Approximate values from a learned model for materials that may not exist (not simulated directly):

With ML-r2SCAN+rVV10, we obtain for (ZnO)0.52(SiO2)0.48 glass (remark: a learned potential made the glass) a mass density ρ_m of 3.67 g/cm³.